Within ML-r²SCAN with HSE06 band edges, a Mg dopant on a Sc site (Mg_Sc) in AlO6Sc3 in P-62m (in the growth that favours it most) (remark: further charges may be stable) is found to have a midgap formation energy of -0.08 eV.

BaZrO3 (110) on top of MgF2 (110) was studied in ML-r²SCAN+rVV10 with HSE06 band edges, where its valence band step from MgF2 to BaZrO3 equals 3.23 eV.